A fitted model's guesses for possibly hypothetical materials

The (10-1) face of Zr4Ga12Rh6C2O39 [Pm] was studied in ML-r²SCAN, where its surface energy equals 1.34 J/m2. Within ML-r²SCAN+rVV10, the (11-20) face of ScY17N18 [R3m] is found to have a surface energy of 2.06 J/m2.